Estimates, from a fitted model

Columns: ML-estimated band gap energy [eV]; ML-estimated bulk modulus B [GPa]; ML-estimated thermal conductivity [W m⁻¹ K⁻¹]; ML-estimated volume per atom [Å³]
BaSe0.3O0.7 is 3.25, 55, 1.95, 25.8
Hg2Ge0.6Si0.4Se4 is 1.37, 40, 0.55, 25.9
Ba4Bi3S8Cl is 1.43, 39, 0.59, 28.7
Mg2As0.66Sb1.34S5 is 1.98, 37, 1.11, 22.5
NaZrAgS3 is 1.91, 47, 0.86, 20.9
HoZnFeO4 is 2.22, 160, 4.93, 11.95
Tb4Ti(TeO)4 (space group C2/m) is 0.12, 55, 1.60, 21.6
CPb2N2O3 is 3.05, 35, 1.51, 15.46